Output of a DFT surrogate for materials that may not exist (not first-principles results).

hexagonal cadmium sulfide (10-10) on a cubic silicon(100) substrate | ML-r²SCAN+rVV10 (remark: this method failed a lab check) | interfacial work of separation 1.29 J m⁻²
RhCu3 (#225), (110)-oriented surface | an ML model of the study of adsorption in HSE06+D4 (starting from r²SCAN's structures) | hydrogen adsorption energy E_ads at the HSE06-D4 level -0.70 eV
Ge3P4 (#215) | ML-r2SCAN meta-GGA | ε_elec from r2SCAN 14.3
Ra3SrCa2Zn3Sb6 (#36), temperature: 300 K | ML-r²SCAN+rVV10 | lattice thermal conductivity κ_l in the absence of isotopic disorder 1.14 W/(m K)